Estimates, from a fitted model

Columns: ML-estimated direct gap [electronvolts]; ML-estimated bulk modulus B [GPa]
GaTlN2O8 = 4.2, 28.2
In0.15Al0.85P = 2.6, 84
(CH3OH3)3Bi2Cl9 = 4.0, 12.3
SbSF = 2.8, 25.7